Surrogate-model predictions

compound & functional & remark & work of separation W$_{sep}$ [J m-2] \\
\hline
WTe$_{2}$(001) (Pmn2$_{1}$) covered by ThN(100) (Fm$\bar{3}$m) & ML-r²SCAN+rVV10 & - & 1.24 \\
Ta$_{2}$N(0001) (P$\bar{3}$1m) covered by NbSb$_{2}$(10$\bar{1}$) (C2/m) & ML-r²SCAN+rVV10 & - & 2.73 \\
Pb(111) bonded to Sb$_{2}$O$_{3}$(100) & ML-r²SCAN+rVV10 & this method failed a lab check: a work of adhesion's change between two substrates & 0.21 \\
SrMg$_{2}$Sb$_{2}$(0001) (P$\bar{3}$m1) covered by ZrIr$_{3}$(100) (Pm$\bar{3}$m) & ML-r²SCAN+rVV10 & this method failed a lab check: work of separation & 2.91 \\